| Compound | Method | Remark | Ec(second layer) - Ec(first layer) [eV] |
|---|---|---|---|
| PbHfO3/CaSnO3 heterojunction, strained to KNbO3 (001) | an ML model of a dielectric-dependent hybrid with spin–orbit coupling | this method failed a lab check | 0.30 |
| LaAl0.5Y0.5O3/KNbO3 on SrZr0.75Sn0.25O3(001) | an ML model of a dielectric-dependent hybrid with spin–orbit coupling | this method failed a lab check | -3.56 |
| PbZrxSn1−xO3 (x = 0.25)/CaHfO3 heterojunction, strained to BaSnO3 (001) | an ML model of a dielectric-dependent hybrid with spin–orbit coupling | this method failed a lab check | 2.21 |
| BiScxIn1−xO3 (x = 0.5)/LaAlO3 heterojunction, strained to SrHf0.25Ti0.75O3 (001) | an ML model of a dielectric-dependent hybrid with spin–orbit coupling | this method failed a lab check | 0.86 |
| β-(InxGa1−x)2O3 (x = 0.25)/β-(AlxIn1−x)2O3 (x = 0.75) heterojunction, strained to β-Ga2O3 (001) | an ML model of a dielectric-dependent hybrid with spin–orbit coupling | this method failed a lab check | 1.13 |
| Ba0.5Pb0.5Hf0.25Ti0.75O3/SrxPb1−xSnO3 (x = 0.5) heterojunction, strained to LaYO3 (001) | an ML model of a dielectric-dependent hybrid with spin–orbit coupling | this method failed a lab check | 0.13 |
| PbHfxTi1−xO3 (x = 0.75)/LaScxY1−xO3 (x = 0.25) heterojunction, strained to SrZrO3 (001) | an ML model of a dielectric-dependent hybrid with spin–orbit coupling | this method failed a lab check | 2.70 |
| SrHfO3/LaScO3 on Ba0.5Pb0.5ZrO3(001) | an ML model of a dielectric-dependent hybrid with spin–orbit coupling | this method failed a lab check | 0.13 |
| La0.5Bi0.5Sc0.75In0.25O3/SrSnO3 heterojunction, strained to Ba0.5Pb0.5HfO3 (001) | an ML model of a dielectric-dependent hybrid with spin–orbit coupling | this method failed a lab check | -1.19 |
| LaAlO3/CaSnxTi1−xO3 (x = 0.25) heterojunction, strained to SrZr0.75Hf0.25O3 (001) | an ML model of a dielectric-dependent hybrid with spin–orbit coupling | this method failed a lab check | -1.31 |
| β-Al0.25In0.25Ga1.5O3/β-(InxGa1−x)2O3 (x = 0.125) heterojunction, strained to β-Al0.75In0.5Ga0.75O3 (−201) | an ML model of a dielectric-dependent hybrid with spin–orbit coupling | this method failed a lab check | -0.14 |
| β-AlGaO3/β-Ga2O3 heterojunction, strained to β-Al1.25In0.5Ga0.25O3 (010) | an ML model of a dielectric-dependent hybrid with spin–orbit coupling | this method failed a lab check | -1.06 |
| NaTaxSb1−xO3 (x = 0.25)/LaAlO3 heterojunction, strained to NaSbO3 (001) | an ML model of a dielectric-dependent hybrid with spin–orbit coupling | this method failed a lab check | 1.54 |
| BaxSr1−xTiO3 (x = 0.5)/SrxPb1−xTiO3 (x = 0.5) heterojunction, strained to PbTiO3 (001) | an ML model of a dielectric-dependent hybrid with spin–orbit coupling | this method failed a lab check | 0.08 |
| β-Al0.5Ga1.5O3/β-Al1.25Ga0.75O3 on β-AlGaO3(−201) | an ML model of a dielectric-dependent hybrid with spin–orbit coupling | this method failed a lab check | 0.73 |
| β-AlGaO3/β-Ga2O3 heterojunction, strained to β-Al0.25Ga1.75O3 (−201) | an ML model of a dielectric-dependent hybrid with spin–orbit coupling | this method failed a lab check | -0.85 |